Compound  Symmetry  System  Method  Remark  Result
CdS$_{0.25}$Se$_{0.4375}$Te$_{0.3125}$/In$_{0.375}$Al$_{0.625}$Sb interface (substrate: GaSb(110))  -  -  ML-HSE06 + spin-orbit coupling  this method failed a lab check  hole barrier from the first layer into the second -1.11 eV
Cs$_{2}$K$_{2}$PdTe$_{2}$Cl$_{2}$  Pbam  -  ML-G0W0 with spin-orbit coupling  -  estimated band gap 1.83 eV
Sc$_{4}$Mg$_{3}$Ga  P4/mmm  -  ML-DFT-r2SCAN  -  bulk modulus 57 GPa
Yb$_{2}$MgV$_{2}$Ga$_{3}$Co$_{2}$  Pm  -  ML-DFT-r2SCAN  -  estimated band gap 0.00 eV
a-Al$_{0.46}$Si$_{0.43}$Ta$_{0.11}$O$_{1.467}$N$_{0.239}$  -  -  ML-DFT-HSE06  a learned potential made the glass  estimated gap with tail states 4.32 eV
PbI$_{2}$ monolayer contacted by 1T-TaSe$_{2}$  -  -  ML-r2SCAN+rVV10 with HSE06 band edges  this method failed a lab check  electron barrier 0.73 eV
Cd3TeSe2  Cc  (310) surface, from the bulk band edges  ML-r2SCAN+rVV10  -  ionization energy 5.78 eV
Sr$_{5}$LaZn$_{6}$  Cmmm  -  ML-DFT-r2SCAN  -  plasma frequency 3.68 eV
Cs$_{2}$TlSi$_{3}$BiSe$_{12}$ (001) surface  P$\bar{1}$  -  ML-DFT-r2SCAN  -  surface energy 0.09 J/m²
In$_{0.0625}$Al$_{0.5}$Ga$_{0.4375}$Sb/GaAs$_{0.1875}$Sb$_{0.8125}$ interface (substrate: InP(001))  -  -  ML-HSE06 + spin-orbit coupling  this method failed a lab check  hole barrier from the first layer into the second -0.03 eV
I$\bar{4}$2d ZnSnAs$_{2}$ (101) with a R$\bar{3}$ La$_{4}$Ti$_{3}$O$_{12}$ (0001) overlayer, lattice match 3  -  -  ML-r2SCAN+rVV10  this method failed a lab check  work of separation 0.66 J/m²
Zn$_{3}$SiO (100) surface  Pnma  -  ML-DFT-r2SCAN  -  surface energy 0.56 J/m²
ZnSBr$_{2}$  R3m  -  ML-r2SCAN and r2SCAN+rVV10  -  electronic permittivity 3.92
ZnGa$_{2}$O$_{4}$  Fd$\bar{3}$m  $\mathrm{N_{O}}$, under the most favorable growth conditions for the defect  ML-r2SCAN with HSE06 band edges  further charges may be stable  formation energy with Fermi level in mid gap 2.59 eV
K$_{4}$Ba$_{2}$Zr$_{5}$MoF$_{32}$  P1  -  ML-DFT-HSE06  -  electronic permittivity 2.17
RhIn contact on CdZnTe$_{2}$ (001)  -  -  ML-r2SCAN with HSE06 band edges  this method failed a lab check  electron barrier 0.67 eV
LaAu$_{2}$In$_{3}$ (001) surface  C2/m  -  an ML model of the study of adsorption in HSE06+D4 (starting from r2SCAN's structures)  -  adsorption energy of CH3 by HSE06+D4 0.49 eV
GeSe monolayer contacted by Ta (100)  -  -  ML-r2SCAN+rVV10 with HSE06 band edges  this method failed a lab check  electron barrier 1.03 eV
Y2Co(SO4)2(GeO3)2  P-1  -  ML-DFT-HSE06  -  electronic permittivity 2.99
Hf4H7CuIO5  P21/c  -  ML-r2SCAN+rVV10  -  estimated band gap 0.49 eV
Au (111) deposited on Y$_{2}$Si$_{2}$O$_{7}$ (111)  -  -  ML-r2SCAN+rVV10  this method failed a lab check  work of separation 0.64 J/m²
Na$_{2}$Mg$_{3}$H$_{8}$  Cmm2  -  ML-DFT-r2SCAN  -  hole mass 1.67 m_e
P4/mmm MnPd (001) on top of P6$_{3}$/mmc WSe$_{2}$ (0001)  -  -  ML-r2SCAN+rVV10 with HSE06 band edges  this method failed a lab check  electron barrier 0.48 eV
Zr$_{3}$Mo$_{2}$N$_{8}$ (110) surface  Cmce  -  ML-DFT-r2SCAN  -  ionization energy 5.93 eV
Sc$_{3}$CoC$_{4}$ contact on diamond (111)  -  -  ML-r2SCAN with HSE06 band edges  this method failed a lab check  electron barrier 4.23 eV
HfRh$_{3}$ contact on CdS (10$\bar{1}$0)  -  -  ML-r2SCAN with HSE06 band edges  this method failed a lab check  electron barrier 0.12 eV
Hf$_{3}$Rh electrode on amorphous ZrO$_{2}$  -  -  ML-DFT-r2SCAN  a learned potential made the glass  unrelaxed work of separation 4.22 J/m²
CaTa$_{2}$O$_{4}$  Pbcm  -  ML-DFT-HSE06  -  estimated band gap 2.14 eV
RuO2 on In2AsP(001)  -  -  ML-DFT-r2SCAN  -  interface energy -1.58 J/m²
I4/mmm Pr$_{2}$O$_{2}$Te (101) on Pn$\bar{3}$m Cu$_{2}$O (111), lattice match 2  -  -  ML-r2SCAN+rVV10 with HSE06 band edges  4f levels left out  valence offset (film less substrate) 0.38 eV
Ca5Cu12Tc3GePd3  P63/mmc  -  ML-DFT-r2SCAN  -  phonon-limited resistivity at 300 K 49 μΩ cm
Ca$_{2}$In contact on diamond (111)  -  -  ML-DFT-r2SCAN  -  interface energy 3.12 J/m²